Q: What does ML-r²SCAN give for NiPt2Ge4 in R-3m?
A: The reflectivity at 550 nm is 55.0 %.

Task: estimate the ML-r²SCAN result for Zr4BN3 in R-3m, No. 166.
Answer: reflectivity at 550 nm 53.4 %

Q: What does ML-r²SCAN give for Y8NiGa2 in C2/m, No. 12?
A: The reflectivity at 550 nm is 52.3 %.

Q: What does ML-r2SCAN+rVV10 give for Sc8Bi4Sb6Se3 in P-3m1, No. 164?
A: The reflectivity at 550 nm is 46.7 %.

Task: estimate the ML-r²SCAN result for InNiSi3 in Pnma, No. 62.
Answer: reflectivity at 550 nm 59.1 %

Task: estimate the ML-r²SCAN result for Sc6Al17InAg16 in I-4m2, No. 119.
Answer: reflectivity at 550 nm 57.8 %

Q: What does ML-r²SCAN give for Sc2Co3Zn in P63/mmc, No. 194?
A: The reflectivity at 550 nm is 57.6 %.

Task: estimate the ML-r²SCAN result for Mg3Pt5Ge in P4/nmm, No. 129.
Answer: reflectivity at 550 nm 60.8 %

Task: estimate the ML-r²SCAN result for Ta4Mn6CuRu in P63/mmc.
Answer: reflectivity at 550 nm 58.4 %

Q: What does ML-r²SCAN give for NbW5Cr4 in P4/mmm, No. 123?
A: The reflectivity at 550 nm is 57.9 %.

Q: What does ML-r²SCAN give for OAl3 in I4/mmm, No. 139?
A: The reflectivity at 550 nm is 73.6 %.

Q: What does ML-r²SCAN give for MgNiPtZn in F-43m, No. 216?
A: The reflectivity at 550 nm is 59.2 %.

Task: estimate the ML-r²SCAN result for LaCa2Ga2Si2 in Immm, No. 71.
Answer: reflectivity at 550 nm 43.7 %

Q: What does ML-r2SCAN+rVV10 give for La9Pr6Al5Si3Ge2As5 in Pmmm?
A: The reflectivity at 550 nm is 42.1 %.

Q: What does ML-r²SCAN give for Y2Pd4AlP3 in P-4m2, No. 115?
A: The reflectivity at 550 nm is 43.5 %.

Q: What does ML-r²SCAN give for Sr3Ag4Au4 in Immm, No. 71?
A: The reflectivity at 550 nm is 59.3 %.

Task: estimate the ML-r²SCAN result for MgCr2Ni3 in P4/mmm, No. 123.
Answer: reflectivity at 550 nm 56.4 %

Q: What does ML-r²SCAN give for Sr3La3In4Pt in Immm?
A: The reflectivity at 550 nm is 55.9 %.

Task: estimate the ML-r²SCAN result for Cd2ZnNbO6 in I4/m, No. 87.
Answer: reflectivity at 550 nm 8.5 %

Task: estimate the ML-r²SCAN result for Mn2ZnGa in I4/mmm.
Answer: reflectivity at 550 nm 45.9 %

Q: What does ML-r²SCAN give for NbRh3 in P63/mmc?
A: The reflectivity at 550 nm is 62.7 %.

Task: estimate the ML-r²SCAN result for Al5Ag20Pt6Rh9 in R-3m, No. 166.
Answer: reflectivity at 550 nm 59.5 %

Q: What does ML-r²SCAN give for CrMn2Cu in P1, No. 1?
A: The reflectivity at 550 nm is 50.2 %.

Task: estimate the ML-r2SCAN+rVV10 result for C18H12AuS12 in P-1, No. 2.
Answer: reflectivity at 550 nm 16.0 %

Task: estimate the ML-r²SCAN result for Y3Ru2Cu in P4/mmm, No. 123.
Answer: reflectivity at 550 nm 47.7 %

Q: What does ML-r²SCAN give for GdCo4Ni in P-6m2?
A: The reflectivity at 550 nm is 58.1 %.

Q: What does ML-r²SCAN give for SrScTc2N2 in P-4m2?
A: The reflectivity at 550 nm is 47.9 %.

Q: What does ML-r²SCAN give for Mn2Ni9Ga in P4/mmm, No. 123?
A: The reflectivity at 550 nm is 61.8 %.

Task: estimate the ML-r2SCAN+rVV10 result for Sr3Bi4IrPd3 in Imm2.
Answer: reflectivity at 550 nm 43.1 %

Q: What does ML-r²SCAN give for Ba3Mg4Ga4 in Immm, No. 71?
A: The reflectivity at 550 nm is 56.1 %.

Task: estimate the ML-r²SCAN result for Ti4Mn3Pt in Pmmm, No. 47.
Answer: reflectivity at 550 nm 53.8 %

Q: What does ML-r²SCAN give for Pt8AuGa2 in C2/m, No. 12?
A: The reflectivity at 550 nm is 63.2 %.